Surrogate-model predictions

{"compound": "ThTe(110) [Pm-3m]/Ti2N(110) [P42/mnm]", "method": "surrogate r2SCAN+rVV10", "work of separation [J/m²]": 2.41}